Estimated by a model fitted to DFT

Within surrogate hybrid DFT (HSE06), the Si-B pair (Si_Hf–B_Hf) in monoclinic HfO2 (space group P2_1/c) is found to have a binding energy (energy released on pairing) for B_Hf^+2 + Si_Hf^+1 ⇌ (B_Hf-Si_Hf)^+3 of 0.88 eV.

The Sc-Sc pair (Sc_Si–Sc_C) in 4H-SiC (space group P6_3mc) was studied in surrogate hybrid DFT (HSE06) (remark: shallow levels aren't counted), where its donor level (+1/0) above E_v equals 1.03 eV.